Q: What does ML-r²SCAN give for PbHf2Sb3(110) in P-4m2?
A: The surface energy per unit area is 0.8 J m⁻².

Q: What does ML-r2SCAN with HSE06's shift give for amorphous La2O3/HfO2-doped TiO2 (13.6 mol% La2O3 and 9.1 mol% HfO2) (remark: a learned potential made the glass; this method failed a lab check)?
A: The predicted optical band gap Eg from the Tauc plot is 4.2 eV.

Q: What does ML-r2SCANh give for InLu2C3N7 in P-4 (remark: without LO-TO splitting)?
A: The highest phonon wavenumber at q = 0 (without LO–TO splitting) is 2234 1/cm.

Q: What does ML-r²SCAN give for In3BrF2 in Pn-3m?
A: The predicted band-gap energy is 1.4 eV.

Task: estimate the ML-r²SCAN result for CaAu5 on 4H-SiC(000-1).
Answer: specific interface energy γi 1.1 J m⁻²

Q: What does ML-r2SCAN+rVV10 give for In2HgTe4(01-18) in R-3m?
A: The workfunction is 4.9 eV.

Q: What does ML-r²SCAN give for ScSi on ZnSe(001)?
A: The specific interface energy γi is -0.7 J m⁻².

Task: estimate the ML-HSE06 result for a chromium atom occupying an yttrium lattice site in InY2NaS4 in R-3m (remark: further charges may be stable).
Answer: (+1/0) donor level above the valence band 0.0 eV

Task: estimate the ML-r²SCAN result for Mo3Ti2Sc2Nd2O19 in I-4m2.
Answer: electron effective mass m* 1.3 m_0

Q: What does ML-r²SCAN give for Ti5VRu4 in P4/mmm?
A: The shear modulus G is 105 GPa.

Task: estimate the ML-r2SCAN+rVV10 result for amorphous Si0.54B0.46OxNy (N/(N+O) = 0.6) (remark: a learned potential made the glass).
Answer: ΔEf -1.6 eV/atom

Q: What does ML-r²SCAN give for Cr2AuHS4 in P-6m2?
A: The ΔHf is -0.7 eV/atom.

Q: What does ML-HSE06 give for the (10-1) surface of SrVO2(TaO4) in Cm (from the bulk band edges)?
A: The ionization energy is 8.7 eV.

Q: What does ML-r2SCAN+rVV10 give for amorphous Co51Ge49 oxide (remark: a learned potential made the glass)?
A: The ΔEf is -1.8 eV/atom.

Task: estimate the ML-r2SCAN+rVV10 result for cubic Cu3Au(100) deposited on orthorhombic PdGe(011) (remark: this method failed a lab check).
Answer: work of separation 2.7 J m⁻²

Q: What does ML-r2SCAN+rVV10 give for amorphous Al2O3-GeO2-SiO2 (29.9 mol% Al2O3 and 19.5 mol% SiO2, balance GeO2) (remark: a learned potential made the glass)?
A: The modulus of elasticity in tension is 90 GPa.

Task: estimate the ML-HSE06+D3 result for K2SnSe2S in C2/m.
Answer: ΔHf -1.0 eV/atom

Q: What does ML-r²SCAN give for Al2Co10Y(010) in Immm?
A: The workfunction is 4.2 eV.

Q: What does ML-r²SCAN give for amorphous Si76Al24 oxynitride with 9% N (remark: a learned potential made the glass)?
A: The ε(0) is 4.9.

Q: What does ML-r2SCAN+rVV10 with HSE06 band edges give for Pm-3m TbZn(100) on I41/a SrWO4(001) (remark: this method failed a lab check; 4f levels left out)?
A: The ΦBn is 0.7 eV.

Task: estimate the ML-r²SCAN result for amorphous Co76Hf24 (remark: a learned potential made the glass).
Answer: ΔEf -0.1 eV/atom

Q: What does ML-r2SCAN with HSE06 band edges give for Sc3RuC4 on O-terminated diamond(111) (remark: this method failed a lab check)?
A: The ΦBn is 3.9 eV.

Q: What does ML-r2SCAN+U give for Ag4SF2 in P21/c?
A: The bulk elastic modulus is 61 GPa.

Task: estimate the ML-r²SCAN result for ordered Mg0.5Zn0.5Se0.5S0.5 in R3m.
Answer: ion-clamped dielectric constant 4.9